# Learned estimates of DFT results for possibly hypothetical materials (not first-principles results)

| compound | space group | functional | result |
|---|---|---|---|
| BaCN2(11-20) slab | R3c, rhombohedral | ML-DFT-r2SCAN | IP 3.93 eV |
| Ba4N9P3Sr2 | C2/m, monoclinic | ML-r2SCAN+rVV10 | incompressibility 90 GPa |